Estimated by a model fitted to DFT

- rock-salt NiO(100)/tetragonal AlInAs2(001) [zincblende (100)]: estimated r2SCAN+rVV10 interfacial work of separation 0.9 J m⁻²
- interface between Rh(001) and TaSi2(10−11) (C40 structure): estimated r2SCAN+rVV10 (remark: this method has passed no lab check, and failed one on pairs that react) interfacial work of separation 5.1 J m⁻²